Estimates, from a fitted model

# ML-estimated cell parameter a [ångströms]; ML-estimated formation energy [eV/atom]; ML-estimated highest phonon frequency ω_max [cm⁻¹]; ML-estimated bulk modulus K [GPa]
hexagonal LiYbIn (P-6m2), 6.04, -0.42, 267, 35.7
cubic Na₈Ga₅H₁₅ (Fd-3), 9.6, -0.22, 1507, 16.8
rhombohedral Ni₂AgS₄ (R-3m), 9.0, -0.35, 383, 89
Ga3B4Pd9 (P-62c), 8.3, -0.43, 618, 173
HoZnCuP2 (P-3m1), 3.98, -0.9, 325, 84
tetragonal Sr₂BaCd₂(SeO)₂ (I4/mmm), 4.42, -2.0, 422, 54
hexagonal Ca₅Ni₁₄.₄C₀.₆B₄ (P6₃/mmc), 5.49, -0.34, 587, 129
trigonal Ge₁.₁Sn₀.₉B₂Te₅ (P-3m1), 6.8, -0.09, 658, 33.4
NdNS3 (R-3c), 10.9, -1.1, 913, 54
hexagonal Hf₉BTa₄ (P6₃/mmc), 7.7, -0.16, 371, 128
cubic Sm₂Ti₁.₈Gd₀.₂O₇ (Fd-3m), 9.9, -3.7, 762, 193
hexagonal ScNi₄Al (P6/mmm), 5.81, -0.54, 383, 160
cubic Ga₃Al₅O₁₂ (Ia-3d), 8.4, -3.0, 846, 211
hexagonal KCa₃Ge₂O₉ (P6₃/mmc), 7.1, -2.6, 857, 78
tetragonal LaCuAs₂ (P4/nmm), 4.08, -0.9, 199, 86
hexagonal HoIrSn (P-62m), 7.6, -0.9, 210, 133
Cs3RuO4 (P4122), 7.7, -1.5, 712, 31.4
BaYHf4N7 (P63mc), 5.47, -1.8, 755, 171
cubic Cs₂KErCl₆ (Fm-3m), 11.1, -2.5, 282, 18.8
tetragonal Sr₀.₆₂Ca₀.₃₈Co₁.₉₂As₂ (I4/mmm), 3.98, -0.63, 281, 63
hexagonal VO₀.₁₅₃₆B₁.₇₆₆₄ (P6/mmm), 3.43, -0.9, 954, 254
cubic PrMnRh₂ (Fm-3m), 6.7, -0.55, 224, 123
rhombohedral Zn₂B₃Sb₃O₁₄ (R-3m), 6.7, -2.0, 1246, 131
TmMgFeO4 (R-3m), 4.60, -2.9, 684, 160
hexagonal Mg₀.₁₈Zn₀.₈₂O (P6₃mc), 3.29, -2.0, 599, 137
tetragonal O₄BBa₂ (I4/mmm), 5.75, -3.0, 1259, 68
NaPt (Pm-3m), 3.63, -0.25, 239, 85
CaAu0.3Cu0.7As (P63/mmc), 4.26, -0.8, 230, 64